Approximate values: calculated results with some random noise added.

The approximate DFT (r2SCAN) segregation energy (from the interior of Si) for Zn substituting for Ge or Si at the Ge/Si(001) heterointerface (0.84×10¹⁴ cm⁻²) is about -0.85 eV.
For reference, the approximate DFT (r2SCAN) segregation energy (from the interior of Ge) for an interstitial Cu atom at the GaAs-on-Ge(001) interface (1.55×10¹⁴ cm⁻²) (remark: another sort of site lies lower) is -0.03 eV.
Property: segregation energy (from the interior of GaAs); system: Te substituting for As or P at the In0.5Ga0.5P/GaAs(001) interface (1.56×10¹⁴ cm⁻²); approximate hybrid DFT (HSE06) value: 0.0 eV.
The segregation energy (from the interior of Si) for the Na interstitial at the interface between Ge and the Si(110) substrate (1.59×10¹⁴ cm⁻²), according to approximate hybrid DFT (HSE06), is about -0.4 eV.
For reference, the approximate DFT (r2SCAN) segregation energy (from the interior of Si) for an interstitial F atom at the Si0.5Ge0.5-on-Si(111) interface (0.65×10¹⁴ cm⁻²) (remark: the alloy is an ordered stand-in) is -0.06 eV.
At the approximate hybrid DFT (HSE06) level, the segregation energy (from the interior of In0.5Al0.5P) for magnesium incorporated on aluminum, gallium or indium sites at the interface between In0.5Al0.5P and the In0.5Ga0.5P(001) substrate (1.55×10¹⁴ cm⁻²) is -0.11 eV.
The segregation energy (from the interior of Si) obtained with approximate DFT (r2SCAN) for aluminum occupying Ge or Si lattice sites at the interface of Si0.75Ge0.25 on (001)-oriented silicon (0.84×10¹⁴ cm⁻²) (remark: the alloy is an ordered stand-in) is about -0.1 eV.
Density functional theory with approximate DFT (r2SCAN) puts the segregation energy (from the interior of Si0.5Ge0.5) for an interstitial Na atom at the Si0.5Ge0.5-on-Si(110) interface (0.6×10¹⁴ cm⁻²) (remark: the alloy is an ordered stand-in) at about 0.0 eV.
Modelling Cu in an interfacial interstitial site of the Ge-on-Si0.25Ge0.75(001) heterostructure (1.59×10¹⁴ cm⁻²) (remark: another sort of site lies lower; the alloy is an ordered stand-in) with approximate DFT (r2SCAN), one finds that the segregation energy (from the interior of Si0.25Ge0.75) is -0.01 eV.
For iron incorporated on aluminum, gallium or indium sites at the interface between In0.5Al0.5P and the In0.5Ga0.5P(001) substrate (1.55×10¹⁴ cm⁻²), approximate DFT (r2SCAN) gives the segregation energy (from the interior of In0.5Ga0.5P) as about 0.03 eV.
Modelling an interstitial H atom at the Si0.5Ge0.5-on-Si(110) interface (0.6×10¹⁴ cm⁻²) (remark: the alloy is an ordered stand-in) with approximate DFT (r2SCAN), one finds that the segregation energy (from the interior of Si) is 0.0 eV.
If approximate DFT (r2SCAN) is used for H in an interfacial interstitial site of the Si-on-Si0.75Ge0.25(001) heterostructure (0.83×10¹⁴ cm⁻²) (remark: the alloy is an ordered stand-in), the resulting segregation energy (from the interior of Si0.75Ge0.25) is -0.06 eV.
For a system consisting of the Cl interstitial at the interface between Ge and the Si(110) substrate (1.59×10¹⁴ cm⁻²) (remark: another sort of site lies lower), the approximate DFT (r2SCAN) segregation energy (from the interior of Si) is about -0.15 eV.
With approximate DFT (r2SCAN), the segregation energy (from the interior of Si) for magnesium occupying Ge or Si lattice sites at the interface of Si0.5Ge0.5 on (001)-oriented silicon (1.69×10¹⁴ cm⁻²) (remark: the alloy is an ordered stand-in) is -0.5 eV.
What does approximate hybrid DFT (HSE06) give for the segregation energy (from the interior of In0.5Ga0.5P) of S substituting for As or P at the In0.5Ga0.5P/GaAs(001) interface (1.56×10¹⁴ cm⁻²)? -0.1 eV.
Approximate DFT (r2SCAN) segregation energy (from the interior of Ge) for Cu as an interstitial at the interface of Si0.5Ge0.5 on Ge(001) (0.78×10¹⁴ per cm²) (remark: another sort of site lies lower; the alloy is an ordered stand-in): -0.3 eV.
The approximate hybrid DFT (HSE06) data give the segregation energy (from the interior of Si0.75Ge0.25) for Bi in place of Ge or Si at the interface of Si0.75Ge0.25 on Si(001) (1.69×10¹⁴ per cm²) (remark: the alloy is an ordered stand-in) as -0.04 eV.
